Values estimated by a neural network for materials that may not exist (not first-principles results)

| Formula | Symmetry | Method | Remark | Result |
|---|---|---|---|---|
| Fm-3m Pt(111) on R3m MoS2(0001) | - | ML-r²SCAN+rVV10 | this method failed a lab check | interfacial work of separation 1.16 J m-2 |
| BiOF(001) [P4/nmm] with a Rb$_2$SnCl$_6$(110) [Fm$\bar{3}$m] overlayer | - | ML-r²SCAN+rVV10 | this method failed a lab check | interfacial work of separation 0.26 J m-2 |
| Na$_8$SnSb$_4$Te$_5$S$_{10}$ | R3 | ML-r²SCAN+rVV10 | - | modulus of rigidity 9.4 GPa |
| Mg$_3$ZnS$_4$ (11$\bar{2}$0) surface | P3m1 | an ML model of the study of adsorption in HSE06+D4 (starting from r²SCAN's structures) | - | energy of adsorption of oxygen from D4-corrected HSE06 1.37 eV |
| Mg$_7$Fe$_9$Sb$_4$ | Pmmn | ML-r2SCAN | - | free-carrier plasma frequency 1.96 eV |
| melt-quenched amorphous Si$_{0.75}$Al$_{0.19}$Sr$_{0.06}$O$_x$ | - | ML-r²SCAN with HSE06's shift | a learned potential made the glass; this method failed a lab check | predicted Tauc-plot optical bandgap 6.91 eV |
| Zn$_2$InCr$_3$S$_8$ (01$\bar{1}$5) surface | R$\bar{3}$m | ML-r2SCAN | - | surface energy 0.85 J m-2 |
| Cs$_4$Na$_4$Be (0 1 0) surface | Pbam | ML-r²SCAN+rVV10 | - | work function 2.05 eV |
| amorphous Hf74Al26 oxynitride with 14% N | - | ML-r2SCAN | a learned potential made the glass | total dielectric constant (electronic + ionic) 18.1 |
| CdCoNi$_2$N | Immm | ML-r2SCAN | - | formation energy per atom 0.00 eV per atom |
| Mo in Al at 700 K | - | ML-r2SCAN | - | free energy change per solute atom on segregation from the bulk to grain boundaries -0.34 eV |
| crystalline Os$_3$Ru on top of amorphous HfO$_2$ | - | ML-r2SCAN | a learned potential made the glass; this method failed a lab check | gate electrode EWF 4.58 eV |
| Ti(0001) on a rock salt-type KCl(110) substrate | - | ML-r²SCAN+rVV10 with HSE06 band edges | - | barrier height Φ$_{Bn}$ 1.15 eV |
| ZrGe–ZnS(110) interface | - | ML-r2SCAN | - | γ$_{int}$ -0.15 J m-2 |
| melt-quenched amorphous Zr$_{0.55}$Hf$_{0.2}$Ti$_{0.16}$Ta$_{0.09}$O$_x$ | - | ML-r²SCAN with HSE06's shift | a learned potential made the glass; this method failed a lab check | predicted Tauc-plot optical bandgap 4.46 eV |
| In$_3$Fe on top of amorphous ZrO$_2$ | - | ML-r2SCAN | a learned potential made the glass; this method failed a lab check | gate electrode EWF 4.05 eV |